ML-r2SCAN with HSE06 band edges gives a F-for-Se substitution in orthorhombic FeSe2 (Pnnm) (remark: further charges may be stable) an E(0/-) - E_VBM of 1.01 eV. ML-r2SCAN with HSE06 band edges predicts that a vacant Ti site in monoclinic Sb2Ti2O7 (C2/m) (remark: further charges may be stable) has an E(0/-) - E_VBM of 0.98 eV. ML-HSE06 gives Si on the S site in rhombohedral Pr4Si3S12 (R3c) (remark: further charges may be stable; 4f levels left out) an E(0/-) - E_VBM of 2.09 eV. ML-r2SCAN with HSE06 band edges gives N on S's site in Ag2SnGeS4 (Pmn21) (remark: further charges may be stable) an E(0/-) - E_VBM of 0.34 eV. ML-r2SCAN with HSE06 band edges gives a Sr-for-Mg substitution in tetragonal MgZnS2 (P-4m2) (remark: further charges may be stable) an E(0/-) - E_VBM of 4.08 eV. ML-HSE06 gives interstitial Sc in Sc3AsSe6 (Cm) (remark: further charges may be stable) an E(0/-) - E_VBM of 1.55 eV. ML-HSE06 gives Se on the Zn site in trigonal Zn4MnSe5 (P3m1) (remark: further charges may be stable) an E(0/-) - E_VBM of 1.61 eV. ML-r2SCAN with HSE06 band edges predicts that Te vacancy in Al4In2Te2Se7 (P-1) (remark: further charges may be stable) has an E(0/-) - E_VBM of 1.73 eV. ML-DD-RSH-CAM predicts that an O interstitial in monoclinic BaAl2O4 (P21) (remark: further charges may be stable) has an E(0/-) - E_VBM of 4.30 eV. ML-DD-RSH-CAM predicts that interstitial H in BaTi3O7 (P21/m) (remark: further charges may be stable) has an E(0/-) - E_VBM of 4.97 eV. ML-HSE06 predicts that a Rh-for-O substitution in trigonal BiSnSbO6 (P-31c) (remark: further charges may be stable) has an E(0/-) - E_VBM of 1.96 eV. ML-DD-RSH-CAM gives a Ni-for-Mg substitution in rhombohedral Ba2MgC6O6N6 (R-3) (remark: further charges may be stable) an E(0/-) - E_VBM of 5.79 eV.